Compound; Space group; Case; Functional; Remark; Result
amorphous silicon zirconium hafnium yttrium oxide (Zr/(Si+Zr+Hf+Y) = 0.33, Hf/(Si+Zr+Hf+Y) = 0.22, Y/(Si+Zr+Hf+Y) = 0.11); -; -; ML-r²SCAN+rVV10; a learned potential made the glass; bond length (mean) 2.02 angstrom
Ba4IrRhAu9; P-3m1; -; ML-DFT-r2SCAN; -; F_vib(50 K) 13 meV atom⁻¹
Cs2KInF6; Aem2; -; ML-DFT-HSE06; -; estimated minimum vertical band gap in the presence of SOC 7.7 eV
ZrW4Te8; F-43m; -; ML-r²SCAN+rVV10; -; Young's modulus 91 GPa
TiSiSn4; I4/mcm; -; ML-DFT-r2SCAN; -; interband contribution to ε_2 at 1.5 eV 34
CuHBiO4; R-3; -; ML-DFT-r2SCAN; -; Poisson coefficient 0.30
LiNi3Co3P4; Cmmm; -; ML-DFT-r2SCAN; -; electronic DOS g(E_F) 0.38 per eV per atom
CaNiO2; Pmmn; temperature: 300 K; ML-r²SCAN+U; -; cutoff frequency for 50% of the phonon heat transport 86 1/cm
PbZrO3(001)/RuGe(100) heterojunction; -; -; ML-r²SCAN+rVV10 with HSE06 band edges; -; CBO (PbZrO3 relative to RuGe) 1.0 eV
Cs2CdZn2Se4; Ima2; -; ML-r²SCAN+rVV10 shifted to the HSE06 gap; -; estimated absorption onset relative to the band gap 0.14 eV
Nd2Zn2GaSi2; Pmm2; -; ML-DFT-r2SCAN; -; L* 77
NaCrAs2O7; P21/c; -; ML-r²SCAN+U; -; splitting between the top valence band and the next same-spin band 0.00 eV